Surrogate-model predictions

[ML-predicted r2SCAN+rVV10] TiAl3(001) (I4/mmm) on top of ScAl3(100) (Pm-3m): work of interfacial separation = 3.3 J m⁻²